# ML estimates for real and hypothetical materials

We ran ML-r2SCAN+rVV10 on a neutral vacant P site in Ba2TiSiP4 (I-42d, tetragonal) (in the phosphorus-rich limit) and found that its defect formation enthalpy ΔH_f is 2.30 eV.
When the (011) surface of Li9Zn4Ga3Se2S11 (P-1) (from the bulk band edges) is calculated with ML-r2SCAN, the ionization potential (IP) is 5.99 eV.
When CaCoZn (Cm, monoclinic) is calculated with ML-r2SCAN, the Drude plasma energy ħΩ_p is 2.74 eV.
We ran ML-HSE06+D3 on SiCl (Pnma) and found that its predicted electronic band gap is 1.69 eV.
We ran ML-r2SCAN on Ta3Nb4VCr2Fe2Ir4 (Fm-3m) and found that its enthalpy of formation is -0.33 eV per atom.
When Ta2RhMn3 (P2_1, monoclinic) is calculated with ML-r2SCAN, the bulk modulus B is 155 GPa.
We ran ML-r2SCAN on NbAl3 on InGaAs2(110) and found that its interface energy per unit area is 1.24 J/m².
We ran ML-r2SCAN+rVV10 on 2L-HfTeS4 (remark: this method failed a lab check) and found that its reversible work of separation per unit interface area is 0.256 J/m².
When C10Ag12SeN2O8S2 (P2_1/c, monoclinic) is calculated with ML-HSE06, the predicted electronic band gap is 1.95 eV.
We ran ML-RPBE on the (100) face of VIn5Sn2 (Pm, monoclinic) and found that its E_ads(H) from RPBE is 0.34 eV.
We ran ML-r2SCAN on amorphous Mg0.48Si0.43B0.09O0.534N0.627 (remark: a learned potential made the glass) and found that its static dielectric constant is 9.1.
When the AlP0.0625As0.9375/GaP0.625As0.375 interface, (110) orientation, at the in-plane lattice constant of GaAs is calculated with ML-HSE06 + spin-orbit coupling (remark: this method failed a lab check), the E_v(AlAs0.9375P0.0625) - E_v(GaAs0.375P0.625) is -0.41 eV.
When the (100) surface of Sc2VRh6 (Pmma) is calculated with ML-r2SCAN, the work function Φ is 4.35 eV.
We ran ML-r2SCAN+rVV10 with HSE06 band edges on a HfS3(001)/tetragonal ZrO2(001) junction and found that its E_v(HfS3) - E_v(ZrO2) is 2.01 eV.
When a film of Mo3In on amorphous Al2O3, with 7 interfacial O atoms per nm² is calculated with ML-r2SCAN (remark: a learned potential made the glass), the unrelaxed work of separation is 1.84 J/m².
We ran ML-HSE06 on LiCd2GaS4 (Pmn2_1, orthorhombic) and found that its predicted electronic band gap is 3.07 eV.
When the (210) face of In2TcSi (P4_2/mmc, tetragonal) is calculated with ML-r2SCAN, the work function Φ is 4.24 eV.
When C2/m TaTe2(20-1) on P-3m1 Cs2PtC2(10-10) is calculated with ML-r2SCAN+rVV10 (remark: this method failed a lab check), the work of separation (WoS) is 0.42 J/m².
We ran ML-r2SCAN on the (10-10) face of Sm3MnAlS7 (P6_3, hexagonal) (from the bulk band edges) (remark: 4f levels left out) and found that its ionization potential (IP) is 5.14 eV.
When the Cu–Ga antisite pair in Ga4Cu5 (Cmmm, orthorhombic) (charge: 0) is calculated with ML-r2SCAN, the ΔE for site exchange of a nearby atom pair is 0.18 eV.
When CsKZnCl4 (R3, rhombohedral) is calculated with ML-r2SCAN and r2SCAN+rVV10, the high-frequency dielectric constant is 2.51.
We ran ML-r2SCAN+rVV10 on PbHgNpCl6 (P-31c) and found that its enthalpy of formation is -1.63 eV per atom.
When MnFe2CuAl4 (R-3m) is calculated with ML-r2SCAN, the bulk modulus B is 122 GPa.
We ran ML-r2SCAN+rVV10 on the Fe3Al2Si4(010)/perovskite CaSnO3(010) interface (remark: this method failed a lab check) and found that its work of separation (WoS) is 2.98 J/m².